Predictions of a model fitted to DFT for possibly hypothetical materials (not first-principles results)

Q: What does ML-r²SCAN+rVV10, from the Fermi surface give for Na5Sn2 [R-3m]?
A: The ⟨ωp⟩ is 2.88 eV.

Q: What does ML-r2SCAN give for CuAg5 [Cmmm]?
A: The unscreened plasma frequency is 8.55 eV.

Q: What does ML-r2SCAN give for Nb3TaRu [Cmcm]?
A: The unscreened plasma frequency is 5.05 eV.

Q: What does ML-r2SCAN give for PrZr2Sc7Mn8Hg2 [P4/nmm]?
A: The r2SCAN plasma frequency is 2.28 eV.